Machine-learning estimates for possibly hypothetical materials (not calculations):

* amorphous Nb53Ta20Si19Pb8 oxide: ML-r2SCAN+rVV10 (remark: a learned potential made the glass) ΔE_form -2.83 eV per atom
* Nb3 S4 Se2(001) surface (C2/m): ML-r2SCAN+rVV10 E_surf 0.18 J/m^2
* Ca6BiFe(BO3)6 (R-3): ML-HSE optical dielectric constant 3.29
* olivine MgMnSiO4, calculated at 300 K: ML-r2SCAN+U kL (no isotope scattering) 6.2 W/mK
* FeSeCl (P21/c): ML-r2SCAN+rVV10, quasi-harmonic to first order r²SCAN orientation-averaged coefficient of linear thermal expansion at 300 K 20.2 ×10⁻⁶ K⁻¹
* P42/mnm MgF2(100) on P-4m2 InGaAs2(100) [zincblende (110)]: ML-r2SCAN+rVV10 with HSE06 band edges valence-band offset (MgF2 minus InGaAs2) -6.50 eV
* In6 O22 Ru3 Sr3 (P-1): ML-r²SCAN (remark: without LO-TO splitting) top zone-centre optical mode 755 1/cm
* C4 Mo3 Re1 (Pbcn): ML-r²SCAN ρ(300 K) 24.8 uOhm cm
* HfC(100) [Fm-3m] grown on Fe3Al2Si4(010) [Cmcm]: ML-r2SCAN+rVV10 (remark: this method failed a lab check) W_sep 2.63 J/m^2
* B1 La1 Rh3 Si1 (Cmcm): ML-r²SCAN formation enthalpy -0.89 eV per atom
* Al0.1875Ga0.8125As0.375Sb0.625/GaAsSb (Sb content 87.5%) heterojunction on a (001) In0.125Al0.875Sb substrate: ML-HSE06 + spin-orbit coupling (remark: this method failed a lab check) valence-band offset (Al0.1875Ga0.8125As0.375Sb0.625 minus GaAs0.125Sb0.875) -0.11 eV
* Al(001) on top of baddeleyite-type ZrO2(−111): ML-r2SCAN+rVV10 (remark: this method failed a lab check) W_sep 1.08 J/m^2